| Formula | Space group | Method | Result |
|---|---|---|---|
| Ni$_{4}$SbO$_{3}$ | P6$_{3}$/mmc, #194 | ML-r2SCAN, quasi-harmonic to first order | mean linear thermal expansion at 300 K by r2SCAN 13.0 10⁻⁶/K |
| Bi$_{12}$TiS$_{20}$ | I23, #197 | ML-DFT (r2SCAN) | mean linear thermal expansion at 300 K 19.5 ppm/K |
| ZrTiC2 | R-3m | ML-r2SCAN, quasi-harmonic to first order | mean linear thermal expansion at 300 K by r2SCAN 6.4 10⁻⁶/K |
| Pr$_{24}$Mg$_{7}$Hf | P4/mmm, #123 | ML-DFT (r2SCAN) | mean linear thermal expansion at 300 K 12.0 ppm/K |
| KAgCO3 | Ibca | ML-r2SCAN, quasi-harmonic to first order | mean linear thermal expansion at 300 K by r2SCAN 20.8 10⁻⁶/K |
| AgAuSe | Cmme, #67 | ML-r2SCAN+rVV10 | mean linear thermal expansion at 300 K 14.2 ppm/K |
| RbY$_{4}$TaO$_{9}$ | P2$_{1}$/m, #11 | ML-DFT (r2SCAN) | mean linear thermal expansion at 300 K 8.1 ppm/K |
| BaY$_{2}$O$_{4}$ | Pnma, #62 | ML-DFT (r2SCAN) | mean linear thermal expansion at 300 K 9.7 ppm/K |
| CdZn$_{2}$As$_{2}$ | P4$_{2}$/nmc, #137 | ML-r2SCAN+rVV10, quasi-harmonic to first order | mean linear thermal expansion at 300 K by r2SCAN 13.7 10⁻⁶/K |
| La3Sc3TeO12 | P-4m2 | ML-r2SCAN, quasi-harmonic to first order | mean linear thermal expansion at 300 K by r2SCAN 6.9 10⁻⁶/K |
| BaHg$_{7}$W$_{8}$O$_{32}$ | Amm2, #38 | ML-r2SCAN, quasi-harmonic to first order | mean linear thermal expansion at 300 K by r2SCAN 6.6 10⁻⁶/K |
| La$_{2}$Al$_{3}$Si | Pmm2, #25 | ML-r2SCAN, quasi-harmonic to first order | mean linear thermal expansion at 300 K by r2SCAN 10.5 10⁻⁶/K |
| LuFe4Ge2 | P42/mnm | ML-DFT (r2SCAN) | mean linear thermal expansion at 300 K 12.1 ppm/K |
| BaSr$_{8}$Si$_{2}$Sb$_{2}$Pt$_{8}$ | P2$_{1}$/m, #11 | ML-DFT (r2SCAN) | mean linear thermal expansion at 300 K 12.3 ppm/K |
| CuCdO3 | R-3 | ML-DFT (r2SCAN) | mean linear thermal expansion at 300 K 9.3 ppm/K |
| Cu$_{13}$Cd$_{2}$Sb$_{3}$ | I$\bar{4}$m2, #119 | ML-r2SCAN, quasi-harmonic to first order | mean linear thermal expansion at 300 K by r2SCAN 20.7 10⁻⁶/K |
| V$_{2}$CrMnAu | R3m, #160 | ML-r2SCAN, quasi-harmonic to first order | mean linear thermal expansion at 300 K by r2SCAN 12.6 10⁻⁶/K |
| W5RuPt4 | P4/mmm | ML-r2SCAN, quasi-harmonic to first order | mean linear thermal expansion at 300 K by r2SCAN 6.6 10⁻⁶/K |
| Ba$_{5}$RhP | P2$_{1}$/m, #11 | ML-DFT (r2SCAN) | mean linear thermal expansion at 300 K 17.3 ppm/K |
| Rh$_{2}$Tl | Pnma, #62 | ML-r2SCAN, quasi-harmonic to first order | mean linear thermal expansion at 300 K by r2SCAN 13.2 10⁻⁶/K |
| Mg$_{2}$Co$_{6}$C | Fm$\bar{3}$m, #225 | ML-r2SCAN, quasi-harmonic to first order | mean linear thermal expansion at 300 K by r2SCAN 12.5 10⁻⁶/K |
| Cs$_{2}$In$_{4}$O$_{7}$ | P$\bar{3}$1m, #162 | ML-r2SCAN, quasi-harmonic to first order | mean linear thermal expansion at 300 K by r2SCAN 9.1 10⁻⁶/K |
| Tm4Ge2Te3S6 | P31 | ML-DFT (r2SCAN) | mean linear thermal expansion at 300 K 10.1 ppm/K |
| Y$_{2}$ZnCuNi$_{4}$Ge$_{4}$ | P4/mmm, #123 | ML-r2SCAN, quasi-harmonic to first order | mean linear thermal expansion at 300 K by r2SCAN 13.2 10⁻⁶/K |
| Ce$_{3}$SnGe$_{2}$O$_{9}$ | Pm, #6 | ML-r2SCAN+U | mean linear thermal expansion at 300 K 9.1 ppm/K |
| La4MgAg5 | P4/mmm | ML-DFT (r2SCAN) | mean linear thermal expansion at 300 K 15.3 ppm/K |
| Zn$_{4}$B$_{6}$O$_{13}$ | I$\bar{4}$3m, #217 | ML-r2SCAN, quasi-harmonic to first order | mean linear thermal expansion at 300 K by r2SCAN 3.3 10⁻⁶/K |
| Sr2PtGe | Cmcm | ML-DFT (r2SCAN) | mean linear thermal expansion at 300 K 15.0 ppm/K |
| Eu$_{3}$Y$_{3}$NiOs | Pnma, #62 | ML-DFT (r2SCAN) | mean linear thermal expansion at 300 K 11.1 ppm/K |
| La$_{2}$RuAl$_{3}$ | Pmmm, #47 | ML-DFT (r2SCAN) | mean linear thermal expansion at 300 K 10.7 ppm/K |
| Ca$_{10}$Mg$_{2}$Fe$_{2}$Ge$_{4}$IrRh$_{2}$ | P3m1, #156 | ML-r2SCAN, quasi-harmonic to first order | mean linear thermal expansion at 300 K by r2SCAN 14.0 10⁻⁶/K |
| Ba2BiNbO6 | R-3 | ML-r2SCAN+rVV10, quasi-harmonic to first order | mean linear thermal expansion at 300 K by r2SCAN 9.7 10⁻⁶/K |